Note: every value here is a machine-learned estimate of the named method's result; none was calculated or measured. Some random noise has been added.

Density functional theory with estimated HSE06 puts the binding energy (cost of moving the two defects far apart, all species neutral) for a complex of Zr on the B sublattice and a single Ru atom replacing B at nearest-neighbour separation in bulk hexagonal BN at 1.50 eV.
The table lists the estimated HSE06 pair stabilization energy (energy saved by combining two neutral defects into a neutral complex) for the nearest-neighbour configuration of the Br_O substitutional defect and the Hf interstitial in SnO (P4/nmm) as -0.3 eV.
[estimated HSE06] The binding energy for substitutional Co on the Zr site with one Fe atom in place of a host Zr atom as its nearest neighbour in HfZrO4 (Pc) (remark: all defects neutral) is 0.8 eV.
With the estimated HSE06 functional, the pair binding energy for a single B interstitial directly beside substitutional Pt on the Y site in bixbyite Y2O3 (remark: all defects neutral) works out to 3.91 eV.
The predicted pair binding energy (neutral charge states, negative if unbound) for a pair of adjacent defects in MgO (Fm-3m) comprising Ag occupying one Mg site and one Cl atom in an interstitial position, using estimated HSE06, is 0.9 eV.
Density functional theory with estimated HSE06 puts the pairing energy (isolated neutral defects minus neutral pair, positive if bound) for Br on the O sublattice and a single Fe interstitial side by side in rutile GeO2 at about -0.4 eV.
Checked the estimated HSE06 binding energy (cost of moving the two defects far apart, all species neutral) for the nearest-neighbour configuration of a single Ag interstitial and the Ta interstitial in zinc-blende ZnTe and got 0.4 eV.
Method: estimated HSE06; property: pair binding energy (energy of the isolated neutral defects minus that of the neutral pair); structure: a vacancy left by a missing O atom and interstitial Cu in adjacent positions in the Si2N2O (Cmc21) lattice; value: 2.8 eV.
Note that the estimated HSE06 binding energy (separated minus paired, all defects neutral) for the In_W substitutional defect adjacent to an adsorbed S atom in monolayer WSe2 is 1.3 eV.
Note on a single Si vacancy in Si2N2O (Cmc21) after capturing the H_i defect: pair dissociation energy (energy needed to split the neutral pair into isolated neutral defects) with estimated HSE06 is 6.5 eV.
Entry for the nearest-neighbour pair of the N_i defect and the Br_P substitutional defect in GaP (F-43m): estimated HSE06 pair stabilization energy (energy saved by combining two neutral defects into a neutral complex) = 1.6 eV.
Based on estimated HSE06, the binding energy for a complex of an interstitial vanadium atom and the Ga-on-B substitution at nearest-neighbour separation in bulk hexagonal BN (remark: all defects neutral) is estimated at 1.5 eV.
[estimated HSE06] The defect-pair binding energy for a single Mg atom replacing C immediately neighbouring the Sn-on-C substitution in diamond (remark: all defects neutral) is 4.5 eV.
